Surrogate-model predictions

When CuAu(101)/Ti-terminated Ti5Si3(0001) is calculated with estimated r2SCAN+rVV10 (remark: this method has passed no lab check, and failed one on pairs that react), the separation work is 3.41 J m-2.
When cubic CoGa(110) with a monoclinic Nb2Se(100) overlayer is calculated with estimated r2SCAN+rVV10, the ideal work of separation (W_sep) is 2.19 J m-2.
We ran estimated r2SCAN+rVV10 on cubic VIr3(110) with an orthorhombic Cu2SnTe3(010) overlayer and found that its ideal work of separation (W_sep) is 2.41 J m-2.
We ran estimated r2SCAN+rVV10 on P4mm BaTiO3(100) on I-42d AgAlS2(101) and found that its ideal work of separation (W_sep) is 1.38 J m-2.
We ran estimated r2SCAN+rVV10 on orthorhombic K2Se3(110) with a trigonal HfSe2(0001) overlayer and found that its ideal work of separation (W_sep) is 0.26 J m-2.
When orthorhombic BaH2(001) with an orthorhombic Cu2MgSiSe4(010) overlayer is calculated with estimated r2SCAN+rVV10, the ideal work of separation (W_sep) is 0.98 J m-2.
When V(110) on LiCl(110) (rock salt structure) is calculated with estimated r2SCAN+rVV10 (remark: this method failed a lab check: a work of adhesion's change between two substrates), the separation work is 0.79 J m-2.
When tetragonal SnO(001) with a tetragonal W2B(001) overlayer is calculated with estimated r2SCAN+rVV10 (remark: this method failed a lab check: work of separation), the ideal work of separation (W_sep) is 1.73 J m-2.
When tetragonal TlInSe2(211) with a cubic CdS(110) overlayer is calculated with estimated r2SCAN+rVV10, the ideal work of separation (W_sep) is 0.46 J m-2.
We ran estimated r2SCAN+rVV10 on tetragonal MoO2(100) with a hexagonal MoN(11-20) overlayer and found that its ideal work of separation (W_sep) is 2.67 J m-2.
We ran estimated r2SCAN+rVV10 on tetragonal TiAl(110) with a hexagonal PtSn(10-11) overlayer and found that its ideal work of separation (W_sep) is 3.31 J m-2.
We ran estimated r2SCAN+rVV10 on La(001)/NbB(111) (remark: this method has passed no lab check, and failed one on pairs that react) and found that its separation work is 2.9 J m-2.
When hexagonal NbN(10-12) with a cubic Pd(100) overlayer is calculated with estimated r2SCAN+rVV10, the ideal work of separation (W_sep) is 4.52 J m-2.
When rhombohedral AlF3(0001) with an orthorhombic BiTaO4(010) overlayer is calculated with estimated r2SCAN+rVV10, the ideal work of separation (W_sep) is 0.54 J m-2.
We ran estimated r2SCAN+rVV10 on Pm-3m FeNi3(111) on F-43m ZnTe(100) (remark: this method failed a lab check: work of separation) and found that its ideal work of separation (W_sep) is 1.56 J m-2.
When monoclinic ZrSe3(001) with a tetragonal CuAu(110) overlayer is calculated with estimated r2SCAN+rVV10 (remark: this method failed a lab check: work of separation), the ideal work of separation (W_sep) is 0.97 J m-2.
When Al3Sc(111) on VC(001) (rock salt structure) is calculated with estimated r2SCAN+rVV10 (remark: this method has passed no lab check, and failed one on pairs that react), the separation work is 2.25 J m-2.
We ran estimated r2SCAN+rVV10 on P63/mmc Cd(0001) on Cmcm LaRh(010) and found that its ideal work of separation (W_sep) is 1.5 J m-2.
We ran estimated r2SCAN+rVV10 on tetragonal FePt(001) with an orthorhombic Pd7Se4(010) overlayer and found that its ideal work of separation (W_sep) is 3.22 J m-2.
We ran estimated r2SCAN+rVV10 on Zn(0001)/polar orthorhombic hafnia-type HfO2(110) (remark: this method failed a lab check: a work of adhesion's change between two substrates) and found that its separation work is 1.04 J m-2.
We ran estimated r2SCAN+rVV10 on cubic Cu(110) with a cubic LaMg3(111) overlayer and found that its ideal work of separation (W_sep) is 2.72 J m-2.
When cubic CaO(100) with a rhombohedral BaSiF6(11-20) overlayer is calculated with estimated r2SCAN+rVV10, the ideal work of separation (W_sep) is 0.51 J m-2.
We ran estimated r2SCAN+rVV10 on hexagonal BeO(0001)B with a tetragonal FePt(001) overlayer (remark: this method failed a lab check: work of separation) and found that its ideal work of separation (W_sep) is 1.62 J m-2.
We ran estimated r2SCAN+rVV10 on tetragonal Ba2ZnN2(110) with a hexagonal Ru(0001) overlayer (remark: this method failed a lab check: work of separation) and found that its ideal work of separation (W_sep) is 2.2 J m-2.
We ran estimated r2SCAN+rVV10 on Pm-3m SmRh(110) on R-3m Ca2AsI(10-14) (remark: this method failed a lab check: work of separation) and found that its ideal work of separation (W_sep) is 1.08 J m-2.
We ran estimated r2SCAN+rVV10 on Pm-3m Ba3SnO(110) on Fd-3m YIr2(110) and found that its ideal work of separation (W_sep) is 1.87 J m-2.
When cubic ScSb(100) with an orthorhombic Cu3Sn(001) overlayer is calculated with estimated r2SCAN+rVV10, the ideal work of separation (W_sep) is 1.04 J m-2.
We ran estimated r2SCAN+rVV10 on cubic NiMnSb(111) with a tetragonal TaAs(001) overlayer and found that its ideal work of separation (W_sep) is 3.09 J m-2.
We ran estimated r2SCAN+rVV10 on Pnnm PtGe2(110) on P-3m1 Ag2F(10-10) and found that its ideal work of separation (W_sep) is 1.61 J m-2.
When orthorhombic Ba2ZnSb2(010) with a cubic YH2(110) overlayer is calculated with estimated r2SCAN+rVV10 (remark: this method failed a lab check: work of separation), the ideal work of separation (W_sep) is 0.83 J m-2.
When Cu(001) on TiO2(001) (anatase structure) is calculated with estimated r2SCAN+rVV10 (remark: this method failed a lab check: a work of adhesion's change between two substrates), the separation work is 1.12 J m-2.
When cubic Si(111) with an orthorhombic Cu3Al(100) overlayer is calculated with estimated r2SCAN+rVV10 (remark: this method failed a lab check: work of separation), the ideal work of separation (W_sep) is 2.7 J m-2.